These calculated values have been blurred a little, so none is exact

According to approximate r2SCAN, the +2 state of Ge_int in 4H-SiC has an energy barrier for diffusion (excluding formation) (within the (0 0 1) plane) of 2.69 eV.

According to approximate HSE06, substitutional Ba on the Hf sublattice paired with Nb at a Hf site in monoclinic HfO2 (remark: the host may rearrange around Ba_Hf–Nb_Hf(+1)) has a ε(+1/-1) referenced to the valence band edge of 1.74 eV.

At the approximate HSE06 level, the 1NN complex of a vacancy left by a missing P atom with one O atom in place of a host P atom in zinc-blende GaP (remark: the host may rearrange around O_P–v_P(+2); O_P–v_P can rearrange into a lower defect; v_P can rearrange into a lower defect) shows a Fermi-level-dependent binding energy at the valence band's top of 0 eV.

According to approximate HSE06, carbon replacing an aluminum atom paired with a Ge_Al substitution in alpha-Al2O3 in R-3c has a charge-neutral pair binding energy of 1.69 eV.